Machine-learning estimates, not calculations

monoclinic ZrO2, Nb(i) in the +3 charge state by ML-estimated r2SCAN → migration barrier 2.31 eV
CaF2 (Fm-3m), migration of interstitial Ta, fluorite-type, charge +5 by surrogate HSE06 → energy barrier for diffusion (excluding formation) 2.78 eV